crystal, symmetry, method, width of hyperbolic range [eV]
monoclinic Mo2PdAu, "P21/m, monoclinic", ML-DFT-r2SCAN, 0.00
tetragonal Zr4TaRh5, "P4/mmm, tetragonal", ML-DFT-r2SCAN, 0.00
tetragonal Zr2Rh2Au, "P4/mbm, tetragonal", ML-DFT-r2SCAN, 0.00
Zr4In7Co5Ni3Au3, Cm, ML-DFT-r2SCAN, 0.00
CaPtAl6, P4/mmm, ML-DFT-r2SCAN, 0.00
hexagonal Sc4FeC2Bi, "P-6m2, hexagonal", ML-DFT-r2SCAN, 0.09
tetragonal Mn4Sn, "I4/m, tetragonal", ML-DFT-r2SCAN, 0.00
tetragonal SrCu2GaSn, "P4/nmm, tetragonal", ML-DFT-r2SCAN, 0.00
monoclinic Zn2IrCu, "P21/m, monoclinic", ML-DFT-r2SCAN, 0.00
SrAgAl2Sn, Imm2, ML-DFT-r2SCAN, 0.06
GaCu2Si2, I4/mmm, ML-DFT-r2SCAN, 0.00
monoclinic TaNbGe4, "C2/m, monoclinic", ML-DFT-r2SCAN, 0.00
orthorhombic Tm2RuIrGe4, "Amm2, orthorhombic", ML-DFT-r2SCAN, 0.00
YLa2In3, R-3c, ML-DFT-r2SCAN, 0.00
SrCa3Y4Ga14Ru2, P-3m1, ML-DFT-r2SCAN, 0.00
MgZr2Ti, P4/mmm, ML-DFT-r2SCAN, 0.00
Ba5Sr7Mg9Ag3Sn12, P4/mbm, ML-DFT-r2SCAN, 0.10
orthorhombic Co6Si20Ir5Ru4, "Cmcm, orthorhombic", ML-DFT-r2SCAN, 0.00
orthorhombic Nb2Cu3Mg3, "Immm, orthorhombic", ML-DFT-r2SCAN, 0.00
SrPt2Bi2, P4/nmm, ML-r2SCAN+rVV10, 0.00
tetragonal Gd2MgAu4Si3, "P-4m2, tetragonal", ML-DFT-r2SCAN, 0.00
orthorhombic SiCo5, "Cmmm, orthorhombic", ML-DFT-r2SCAN, 0.00
orthorhombic CaIn4Ti2, "Cmmm, orthorhombic", ML-DFT-r2SCAN, 0.00
orthorhombic SrIrAl4, "Pmma, orthorhombic", ML-DFT-r2SCAN, 0.00